Neural-network predictions (not calculations).

Crystal	Symmetry	Theory	Shear modulus G [GPa]
SrIrCu	R3m	ML-r2SCAN	31.5
ordered Cs<sub>0.6</sub>Li<sub>0.4</sub>TaO<sub>3</sub>	P4bm, no. 100	ML-r2SCAN	67